Task: estimate the ML-r2SCAN+D3 result for amorphous Ge30Te58Se12 (remark: a learned potential made the glass).
Answer: formation energy per atom (ΔEf) 0.0 eV/atom

Q: What does ML-r2SCAN+rVV10 with HSE06 band edges give for Pb(111)/Sr-terminated orthorhombic perovskite-type SrZrO3(101)?
A: The electron Schottky barrier is 2.2 eV.